Estimates, from a fitted model

For each compound: ML-estimated band-gap energy [electron volts]; ML-estimated Debye θ [kelvins]; ML-estimated total thermal conductivity [W/(m K)]
Cu2S0.01W0.99O4: 2.5, 250, 1.3
CsPSe4Sn: 2.0, 140, 0.59
LiP6Si: 1.6, 440, 4.7
Ce0.91Sm0.09O1.9: 3.2, 450, 8
Cd0.95Cu0.05CrO4: 2.2, 340, 3.4
Cd0.6Mn0.4Se: 2.2, 190, 2.3
AsIPb3Se4: 1.2, 150, 0.41
Na0.2K0.8ScTe2: 1.5, 200, 1.4
Ho0.1Tm0.9VO4 (#141): 3.7, 420, 6.8
Nd2Zr2N0.35O6.65: 4.2, 510, 1.7
AsBr2La3Se5: 2.0, 210, 0.70
AgCdCsS2: 2.8, 170, 0.55
AgAsMgS3: 2.2, 240, 0.64
Sb0.16Bi0.84IS: 1.6, 140, 0.65
Ga0.99Al0.01V4S8: 0.27, 400, 2.3
Cs3Nb2PS11 (#9): 2.1, 180, 0.73